ML estimates for real and hypothetical materials

According to ML-DFT (r2SCAN), the ScRh3/Si(110) metal-semiconductor junction, with segregated Sb has an interface energy of -1.32 J/m2.

According to ML-DFT (r2SCAN), the ErSi/InAs(100) metal-semiconductor junction has an interface energy of -0.29 J/m2.

According to ML-DFT (r2SCAN), the Ni3Sn4/Si(100) metal-semiconductor junction, with segregated F has an interface energy of -0.03 J/m2.

At the ML-DFT (r2SCAN) level, the Y2C/GaN(10-10) metal-semiconductor junction shows an interface energy of -1.23 J/m2.

According to ML-DFT (r2SCAN), the ZrSi2/Ge(110) metal-semiconductor junction has an interface energy of 0.68 J/m2.

At the ML-DFT (r2SCAN) level, the VN/diamond(111) metal-semiconductor junction shows an interface energy of 3.03 J/m2.

According to ML-DFT (r2SCAN), La5Si3 on CdTe(001) has an interface energy of -1.38 J/m2.

According to ML-DFT (r2SCAN), the V/β-Ga2O3(001) metal-semiconductor junction has an interface energy of -1.86 J/m2.

According to ML-DFT (r2SCAN), Mo5Si3 on Ga2AsSb(001) has an interface energy of 1.47 J/m2.

At the ML-DFT (r2SCAN) level, Ta on CdTe(110) shows an interface energy of 0.88 J/m2.

According to ML-DFT (r2SCAN), the Pd/GaP(110) metal-semiconductor junction has an interface energy of -1.73 J/m2.

At the ML-DFT (r2SCAN) level, V3Si on GaN(000-1) shows an interface energy of 0.95 J/m2.

At the ML-DFT (r2SCAN) level, the Zr5Ge3/AlGaN2(0001) metal-semiconductor junction shows an interface energy of 0.80 J/m2.

At the ML-DFT (r2SCAN) level, the ScNi2/O-terminated diamond(111) metal-semiconductor junction shows an interface energy of -4.88 J/m2.

At the ML-DFT (r2SCAN) level, the HfNi2Si2/diamond(110) metal-semiconductor junction shows an interface energy of 3.92 J/m2.

At the ML-DFT (r2SCAN) level, the ErPt2/α-Ga2O3(0001) metal-semiconductor junction shows an interface energy of -1.62 J/m2.

According to ML-DFT (r2SCAN), the Y2Au/InAlAs2(001) metal-semiconductor junction has an interface energy of -1.25 J/m2.

According to ML-DFT (r2SCAN), the TiB/AlGaN2(000-1) metal-semiconductor junction has an interface energy of -0.25 J/m2.

At the ML-DFT (r2SCAN) level, the Ir2Si/InAlP2(001) metal-semiconductor junction shows an interface energy of 0.73 J/m2.

According to ML-DFT (r2SCAN), the CaPb3/SiGe(100) metal-semiconductor junction has an interface energy of 0.39 J/m2.

At the ML-DFT (r2SCAN) level, the PdTe2/AlGaSb2(110) metal-semiconductor junction shows an interface energy of 0.36 J/m2.

According to ML-DFT (r2SCAN), the CoGa/InAlP2(001) metal-semiconductor junction has an interface energy of 0.77 J/m2.

At the ML-DFT (r2SCAN) level, Ni3B on Ge(110) shows an interface energy of 0.72 J/m2.

According to ML-DFT (r2SCAN), the WC/SiGe(110) metal-semiconductor junction has an interface energy of 2.44 J/m2.